Estimates, from a fitted model

# ML-estimated elastic stiffness constant C44 [GPa]; ML-estimated thermal conductivity λ [W/(m K)]; ML-estimated volume per atom [Å³]; ML-estimated bulk modulus B [GPa]
ErTiO11 = 12.8 1.46 14.83 33.0
Ca3Al2Si3S12 = 28.2 1.84 21.2 57
SrSBrF7 = 8.0 0.75 16.70 20.8
VGaSe4 = 16.7 1.87 24.4 27.0
RhPO4 (rhodium orthophosphate) = 81 12.2 11.41 85
Ce2N9NiGe2 = 52 6.5 13.38 121
Ca3MgNb2O9 = 84 2.33 11.96 144
Ir0.82Re0.18 = 240 83 14.11 363